These calculated values have been blurred a little, so none is exact

approximate HSE06 gives Si on the Al sublattice in the first coordination shell of a vacancy left by a missing Al atom in α-Al2O3 (R-3c) (remark: Si_Al–v_Al can rearrange into a lower defect) a transition level above valence band (+1/0) of 1.46 eV.
approximate HSE06 predicts that substitutional Ti on the Hf site next to N on the O sublattice in HfO2 (Pca21) has an energy of the -3/-5 transition above the valence band top of 6.19 eV.
approximate HSE06 predicts that a B_Si substitution in 4H-SiC (P63mc) has a ε(0/-1) above the valence band maximum of 0.19 eV.